{"compound": "MgS₁₋ₓTeₓ (x = 0.9375)/CdTe heterostructure, coherently strained to (001)-oriented CdTe", "method": "ML-HSE06 with spin–orbit coupling", "remark": "this method failed a lab check", "conduction-band offset (CdTe minus MgS₀.₀₆₂₅Te₀.₉₃₇₅) [eV]": -0.9}
{"compound": "Rb₄ICl₃", "space_group": "Cmmm, orthorhombic", "method": "ML-r2SCAN+rVV10", "electron effective mass [m_e]": 0.4}
{"compound": "InTa₇O₁₉", "space_group": "P6̄c2, hexagonal", "method": "ML-r²SCAN", "remark": "without LO-TO splitting", "top zone-centre optical mode [cm-1]": 976}
{"compound": "KAgZrO₃", "space_group": "P2₁/m, monoclinic", "system": "neutral V(O), under oxygen-rich conditions", "method": "ML-r2SCAN+rVV10", "E_form [eV]": 3.9}